Estimates for ideal, clean interfaces

formula; theory; remark; work of separation [J/m²]
Ag3Sn (001) (Pmmn) on a GeSe (100) (Pnma) substrate; ML-r²SCAN+rVV10; this method failed a lab check: work of separation; 0.6
Mo2C (010) (Pbcn) on an AlInN2 (010) (Pmc21) [wurtzite (10-10)] substrate; ML-r²SCAN+rVV10; this method failed a lab check: work of separation; 3.23
Fm-3m Cu(111) on Pna21 CdP2(100); ML-r²SCAN+rVV10; this method failed a lab check: work of separation; 1.46
ZrB2 (0001) (P6/mmm) on a Ru (10-10) (P63/mmc) substrate; ML-r²SCAN+rVV10; -; 5.78
Pm-3m TmAu(100) on Fd-3m HfW2(100); ML-r²SCAN+rVV10; -; 3.92
Ag (100) (Fm-3m) on a Ca (110) (Fm-3m) substrate; ML-r²SCAN+rVV10; -; 1.58
LaMg3 (110) (Fm-3m) on a WC (10-10) (P-6m2) substrate; ML-r²SCAN+rVV10; -; 3.25
TiC (100) (Fm-3m) on an InAs (100) (F-43m) substrate; ML-r²SCAN+rVV10; this method failed a lab check: work of separation; 1.06
YSi (111) (Cmcm) on a ZrSi2 (010) (Cmcm) substrate; ML-r²SCAN+rVV10; -; 2.38
LuIr2 (100) (Fd-3m) on a NiGe (011) (Pnma) substrate; ML-r²SCAN+rVV10; -; 3.78
BaO (100) (Fm-3m) on a SrZrO3 (100) (Pm-3m) substrate; ML-r²SCAN+rVV10; -; 0.9
YPt2 (100) (Fd-3m) on a SrRuO3 (010) (Pnma) substrate; ML-r²SCAN+rVV10; -; 4.65
MgGeP2 (001) (I-42d) on a CdS (110) (F-43m) substrate; ML-r²SCAN+rVV10; -; 1.08
FeAl3Si2 (001) (Pbcn) on a BaZrO3 (110) (Pm-3m) substrate; ML-r²SCAN+rVV10; this method failed a lab check: work of separation; 1.53
Au (001)/Si-terminated Mo5Si3 (110) interface; ML-r²SCAN+rVV10; this method has passed no lab check, and failed one on pairs that react; 2.38
BeS (110) (F-43m) on a CdS (110) (F-43m) substrate; ML-r²SCAN+rVV10; -; 0.33
MnPd (001) (P4/mmm) on an Ir3Ge7 (100) (Im-3m) substrate; ML-r²SCAN+rVV10; -; 3.1
Fm-3m CrN(100) on Pm-3m CsCl(100); ML-r²SCAN+rVV10; -; 0.48
Ca (100) (Fm-3m) on a Hf3Si2 (111) (P4/mbm) substrate; ML-r²SCAN+rVV10; -; 1.98
Fm-3m LaSe(100) on F-43m TaRuSb(110); ML-r²SCAN+rVV10; this method failed a lab check: work of separation; 1.85
WSi2 (110) (I4/mmm) on an YPt2 (111) (Fd-3m) substrate; ML-r²SCAN+rVV10; -; 3.86
P6/mmm MgB2(0001) on R-3 CaSnO3(0001); ML-r²SCAN+rVV10; this method failed a lab check: work of separation; 1.03
Pb (001)/TaN-terminated Ta2N (11−21) interface; ML-r²SCAN+rVV10; this method has passed no lab check, and failed one on pairs that react; 1.87
Fd-3m MgCu2(110) on P-3m1 Sm2O2S(0001); ML-r²SCAN+rVV10; this method failed a lab check: work of separation; 1.28
Ni3P (110) (I-4) on a BaF2 (111) (Fm-3m) substrate; ML-r²SCAN+rVV10; this method failed a lab check: work of separation; 0.49
ZrSe3 (001) (P21/m) on an AgCl (110) (Fm-3m) substrate; ML-r²SCAN+rVV10; -; 0.58
Co (0001)/S-terminated Ti2SC (0001) interface; ML-r²SCAN+rVV10; this method has passed no lab check, and failed one on pairs that react; 2.09
MoP (10-11) (P-6m2) on a HfSi2 (021) (Cmcm) substrate; ML-r²SCAN+rVV10; -; 3.03
La (0001) (P63/mmc) on a TiGa3 (101) (I4/mmm) substrate; ML-r²SCAN+rVV10; -; 2.8
Pt2Ge3 (100) (Pnma) on a PrOI (001) (P4/nmm) substrate; ML-r²SCAN+rVV10; this method failed a lab check: work of separation; 0.37
HfMo2 (110) (Fd-3m) on an Ag3AsSe3 (11-20) (R3c) substrate; ML-r²SCAN+rVV10; this method failed a lab check: work of separation; 3.01
RuAl (111) (Pm-3m) on an YB6 (111) (Pm-3m) substrate; ML-r²SCAN+rVV10; -; 3.65